Predictions of a model fitted to DFT for known or invented materials

When a-Si-Y-O-N (cation ratio Si:Y = 63:37, N/(N+O) = 0.49) is calculated with ML-r2SCAN (remark: a learned potential made the glass), the static dielectric constant ε_0 is 12.
We ran ML-r2SCAN+rVV10, without spin-orbit coupling, averaged at 300 K, over all directions on MgZn2Ca3Te6 (I-42d) and found that its avg. m_h* is 0.8 m_e.